## a-S0.33Se0.24Ge0.23In0.2
ML-r²SCAN results
remark: a learned potential made the glass
low-frequency dielectric constant: 17.4

## AlGaN2 (10-10) covered by CaSi2
ML-r2SCAN with HSE06 band edges results
remark: this method failed a lab check
φBn: 1.51 eV

## Fd-3m HfMo2(100) on P4/mmm FePd(101), fit 2
ML-r2SCAN+rVV10 results
remark: this method failed a lab check
work of interfacial separation: 4.12 J/m²

## Ba3RhSe5 (P4/mbm)
ML-r²SCAN results
elastic shear modulus: 20.0 GPa

## Ca4MgTe5 (R-3m)
ML-r2SCAN+rVV10 results
mh: 0.65 m0

## Ba3Mn2O6 (I4/mmm)
ML-r2SCAN+U results
bulk elastic modulus: 102 GPa

## Ta8Ru (I4/mmm)
ML-r2SCAN+rVV10 results
elastic shear modulus: 71 GPa

## amorphous Hf51Si41Ta8 oxide
ML-r²SCAN results
remark: a learned potential made the glass
low-frequency dielectric constant: 10.5

## TeO2 (P212121), interstitial H (H_i)
an ML model of the study of a defect (r2SCAN, against HSE06's band edges) results
remark: further charges may be stable
ΔEf of the defect at midgap under optimal growth conditions for its formation: 0.55 eV

## Be8SnGe7N16 (C2221), interstitial H (H_i)
an ML model of the study of a defect (r2SCAN, against HSE06's band edges) results
remark: further charges may be stable
ΔEf of the defect at midgap under optimal growth conditions for its formation: 1.52 eV

## C2/m Y2Si2O7(010) on Immm Rb2PtS2(011)
ML-r2SCAN+rVV10 with HSE06 band edges results
ΔEv (Y2Si2O7 relative to Rb2PtS2): -2.34 eV

## amorphous Ga41S47Te12
ML-r2SCAN+D3 results
remark: a learned potential made the glass
predicted electronic band gap ignoring tail states: 1.97 eV

## In6Mo11Te5Se6Au17 (P3)
ML-r2SCAN+rVV10 results
E_f: -0.21 eV per atom

## La8Zn2NiSnRu4 (Pm)
ML-r²SCAN results
predicted electronic band gap: 0.00 eV

## Y6Te5Se (C2/m)
ML-r²SCAN results
plasma frequency: 2.62 eV

## a-Mg0.51B0.32Ta0.17O1.42
ML-r²SCAN results
remark: a learned potential made the glass
low-frequency dielectric constant: 9.9

## a-S0.56As0.28Ge0.16
ML-HSE results
remark: a learned potential made the glass
predicted electronic band gap ignoring tail states: 2.71 eV

## AlN (000-1) covered by Mo3Si
ML-r²SCAN results
interfacial energy: 2.62 J/m²

## a-Te0.45S0.32Ga0.16Se0.07
ML-r2SCAN+D3 results
remark: a learned potential made the glass
energy of formation per atom: -0.20 eV per atom

## ZrO2 (Pca21), F on O's site
ML-HSE results
remark: further charges may be stable
(0/-) charge transition level above the VBM: 5.27 eV

## face-centered cubic Pt (100)/cubic Mo3Ge (110) interface, fit 3
ML-r2SCAN+rVV10 results
remark: this method failed a lab check
work of interfacial separation: 5.99 J/m²

## InAs0.875Sb0.125/In0.8125Al0.1875Sb heterojunction on In0.8125Al0.1875Sb(001)
ML-HSE06 + spin-orbit coupling results
remark: this method failed a lab check
ΔEc (In0.8125Al0.1875Sb relative to InAs0.875Sb0.125): 0.93 eV

## Pd (001) on fluorite-structured ThO2 (110)
ML-r2SCAN+rVV10 results
remark: this method failed a lab check
work of separation (WoS): 1.42 J/m²

## ZnN2 (P43212)
ML-r²SCAN results
static dielectric constant κ: 8.3

## SrMgBi12Pb3O28 (Cmcm)
ML-r²SCAN results
elastic shear modulus: 39.7 GPa

## ReO3F (P2/c)
ML-r2SCAN+rVV10 results
remark: without LO-TO splitting
highest Γ-point phonon frequency: 1054 cm^-1

## K5BiSb4 (11-20) surface (R3m)
ML-r2SCAN+rVV10 results
ionization potential: 2.80 eV

## Rb2AgPtRhBr6O20 (Cm)
ML-r²SCAN results
conduction-band effective mass: 7.0 m0

## CaLa2MnS5 (I4/mcm)
ML-HSE results
high-frequency dielectric constant: 6.44

## LiMn8N12 (0001) surface (P-6m2)
ML-r²SCAN results
surface formation energy: 0.32 J/m²

## MgPd2In4 (R-3m)
ML-r²SCAN results
predicted electronic band gap: 0.00 eV

## amorphous magnesium tellurium aluminum oxynitride (Mg0.53Te0.32Al0.15O1.158N0.158)
ML-HSE results
remark: a learned potential made the glass
predicted Eg including tail states: 3.59 eV